crystal & space group & functional & average electron effective mass [m_e] \\
\hline
BaGeLi₂Te₄ & I222 & ML-r2SCAN+rVV10 & 0.37 \\